Calculated results with some random noise added

approximate HSE06 run on AlAs in F-43m, vacancy-mediated Si_Al (V_Al partner) in charge state -2, zinc-blende finished: migration enthalpy (in all three dimensions) = 1.83 eV
approximate r2SCAN run on SiC in F-43m, interstitial Mn diffusion, 3C, charge +2, unpaired electrons: 5 finished: kinetic barrier to long-range diffusion (in all three dimensions) = 2.61 eV